These notes report only estimates from a machine-learned model of what the named methods would give, not calculations or measurements. Some random noise has been added.

According to surrogate DFT-HSE06, the association energy for neutral defects (positive if bound) for a palladium–boron defect pair (Pd_i–B_In) in bixbyite In2O3 (Ia-3) equals 2.3 eV.
The complex binding energy (neutral defects, energy cost of separating the pair) obtained with surrogate DFT-HSE06 for the Ta–Mn complex (Ta$_{Al}$–Mn$_{i}$) in 2H-AlN is 0.3 eV.
For an interstitial scandium atom complexed with an interstitial cobalt atom in 4H-silicon carbide (No. 186), we find the surrogate DFT-HSE06 binding energy for neutral pair from neutral constituents (energy cost of separating the pair) to be 1.3 eV.
The binding energy Eb (neutral defects, positive = bound) obtained with surrogate DFT-HSE06 for the Ptᵢ-Moᵢ associate in HfSiO₄ (I4₁/amd) is 1.9 eV.
The predicted pairing energy (neutral defects, energy released on pairing) for a manganese–silver defect pair (Mn<sub>i</sub>–Ag<sub>i</sub>) in sinoite (disilicon dinitride oxide), using surrogate DFT-HSE06, is about 0.6 eV.
We report the surrogate DFT-HSE06 pairing energy (neutral defects, energy released on pairing) for a complex of a H-on-O substitution and a F interstitial defect in rutile GeO<sub>2</sub> (P4<sub>2</sub>/mnm) as 5.51 eV.
For a system consisting of nitrogen-site carbon adjacent to the tungsten interstitial (C(N)–W(i)) in gallium nitride (GaN), the surrogate DFT-HSE06 binding energy (positive means attraction) for neutral pair from neutral constituents is 4.10 eV.
The association energy (> 0 is attractive) for neutral pair from neutral constituents obtained with surrogate DFT-HSE06 for the Mg$_{Zn}$–Vac$_{O}$ center in InGaZnO$_{4}$ (P2/m, ordered alloy structure) is 0.1 eV.
Checked the surrogate DFT-HSE06 association energy for neutral defects (energy released on pairing) for a vacancy of B next to interstitial Mn in cubic BAs (F-43m) and got 3.8 eV.
